* InP0.625As0.375/Ga0.9375In0.0625Sb interface (substrate: GaSb(110)): ML-HSE06 + SOC (remark: this method failed a lab check) valence band lineup (first layer measured from the second layer) -0.78 eV